At the ML-RPBE level, the (111) surface of V3Sb2C in P4132 shows a RPBE adsorption energy of N of -1.1 eV.
At the ML-HSE06 with spin-orbit coupling where it matters, over all directions level, Zn2AlSbN4 in I-4 shows an average electron effective mass of 0.22 m_e.
At the ML-r2SCAN meta-GGA level, a single strontium impurity atom in elemental tin (Sn) in I41/amd shows a heat of solution ΔH_sol from the pure element of -1.2 eV.
At the ML-r2SCAN+rVV10 with HSE06 band edges level, Pnma ThS2(100) on I-42d CuAlS2(110) shows a VBO (ThS2 − CuAlS2) of -0.6 eV.